Ho$_{0.6}$Si$_{0.4}$O$_{1.7}$/GaN gate stack by ML-r²SCAN with hybrid band edges (remark: a learned potential made the glass; this method failed a lab check; 4f levels left out) -> conduction band offset (Ho$_{0.6}$Si$_{0.4}$O$_{1.7}$ relative to GaN) 2.5 eV
Sm2Ho2TePbO2 (space group I41/amd), (001) surface by ML-r²SCAN+rVV10 -> work function Φ 3.5 eV
Li$_{2}$CdH$_{12}$C$_{6}$Se$_{4}$O$_{2}$ (space group Pm, #6) by ML-hybrid DFT (HSE06) -> ε$_{inf}$ 3.2
Mn$_{2}$Co$_{5}$Bi(201) (space group Pbam, #55) by ML-DFT (r2SCAN) -> specific surface energy 1.3 J/m^2
junction between AlAs and MgSe, pseudomorphic on InAs$_{0.75}$P$_{0.25}$(110) by ML-HSE06 with spin–orbit coupling (remark: this method failed a lab check) -> E$_{c}$(MgSe) - E$_{c}$(AlAs) 0.2 eV
Na$_{3}$Cr$_{2}$In$_{2}$RhS$_{9}$ (space group C2/m, #12), temperature: 300 by ML-DFT (r2SCAN) -> κ$_{L}$ (avg., isotopically pure, 300 K, r2SCAN-BTE) 3.0 W/m·K
Rb5NdO4 (space group Pbca) by ML-PBEsol+U -> ε$_{s}$ 10
FeNbO2F4 (space group P-3), (11-20) surface by ML-r²SCAN+U -> specific surface energy 0.5 J/m^2
La$_{3}$Mg$_{6}$ScSi$_{6}$ (space group P6$_{3}$/mcm, #193) by ML-DFT (r2SCAN) -> B$_{0}$ 65 GPa
MnSn$_{2}$ZrO$_{6}$ (space group R3, #146) by ML-r²SCAN+U -> m$_{h}$* 2.4 mₑ
InTcBi$_{6}$Sb$_{6}$Os$_{4}$ (space group Fmm2, #42) by ML-DFT (r2SCAN) -> E$_{f}$ 0.1 eV atom⁻¹
Zr$_{5}$B$_{2}$Te (space group I4/mcm, #140) by ML-hybrid DFT (HSE06) -> estimated E$_{gap}$ 0.0 eV
RhSi deposited on O-terminated diamond (111) by ML-r²SCAN with HSE06 band edges (remark: this method failed a lab check) -> electron Schottky barrier 3.0 eV
Pcca BiGaO3(001) on Fd-3m C(110) by ML-r²SCAN+rVV10 (remark: this method failed a lab check) -> interfacial work of separation 1.8 J/m^2
Mn$_{2}$Zn$_{6}$SeS$_{7}$(112) (space group P-1, #2), from the bulk band edges by ML-r²SCAN+rVV10 -> ionisation energy 6.0 eV
Fe$_{2}$Ge$_{2}$O$_{7}$ (space group P2$_{1}$/c, #14) by ML-DFT (r2SCAN) -> ε$_{inf}$ 4.4
MgCd$_{7}$Te$_{16}$ (space group P-1, #2) by ML-r²SCAN+rVV10 -> electron effective mass 0.5 mₑ
Mn$_{4}$Fe$_{8}$Sn$_{3}$Cu(11-20) (space group R-3m, #166) by ML-RPBE -> RPBE adsorption energy of O -0.9 eV
NaCa$_{2}$Ga$_{2}$N$_{2}$H (space group I4/mmm, #139) by ML-DFT (r2SCAN) -> resistivity ρ at 300 K 21 μΩ·cm
film of Cd$_{3}$Ni on Al$_{2}$O$_{3}$ by ML-DFT (r2SCAN) (remark: a learned potential made the glass) -> unrelaxed W$_{ad}$ 0.5 J/m^2
face-centered cubic Ag (110)/cubic TiCoSb (100) by ML-r²SCAN+rVV10 (remark: this method failed a lab check) -> interfacial work of separation 2.1 J/m^2
amorphous ZrO$_{2}$-SrO-P$_{2}$O$_{5}$ (molar ratio 83.5:13.4:3.1) by ML-r²SCAN with HSE06's shift (remark: a learned potential made the glass; this method failed a lab check) -> estimated Tauc bandgap E$_{g}$ 5.2 eV
F-43m YNiSb(110) on R-3m AgInO2(01-12) by ML-r²SCAN+rVV10 with HSE06 band edges -> E$_{v}$(YNiSb) - E$_{v}$(AgInO$_{2}$) 1.7 eV
Cs$_{3}$RbHf$_{2}$O$_{6}$ (space group P-1, #2) by ML-r²SCAN+rVV10 -> B$_{0}$ 42 GPa
In0.0625Al0.9375N/Al0.3125Ga0.6875N on GaN(10−10) by ML-HSE06 with spin–orbit coupling (remark: this method failed a lab check) -> E$_{v}$(In$_{0.0625}$Al$_{0.9375}$N) - E$_{v}$(Al$_{0.3125}$Ga$_{0.6875}$N) -0.4 eV
monolayer ZrS2 on NbN(100) by ML-r²SCAN+rVV10 -> work per unit area to rigidly separate the interface 1.7 J/m^2
RbTlSiSe$_{2}$S(20-1) (space group C2/m, #12), from the bulk band edges by ML-hybrid DFT (HSE06) -> ionisation energy 4.9 eV
tetragonal TbPO$_{4}$ by ML-DFT (r2SCAN) -> m$_{h}$* 2.9 mₑ
film of PdZn on Al$_{2}$O$_{3}$ by ML-DFT (r2SCAN) (remark: a learned potential made the glass) -> unrelaxed W$_{ad}$ 0.9 J/m^2
Pd$_{2}$PtB (space group Pnma, #62) by ML-DFT (r2SCAN) -> modulus of elasticity in shear 45 GPa
Bi1 Cl2 O4 Tl1 U1 (space group P$\bar{1}$), temp. 300 K by ML-r²SCAN+rVV10 -> isotope-pure lattice thermal conductivity (LTC) 0.9 W/m·K
monoclinic Zn2NiPO (space group P21/m, #11) by ML-DFT (r2SCAN) -> modulus of elasticity in shear 37 GPa